Task: estimate the ML-r²SCAN result for ScTa3B4 (scandium tantalum boride) in Pmm2, no. 25.
Answer: ε_1 at 633 nm 5.4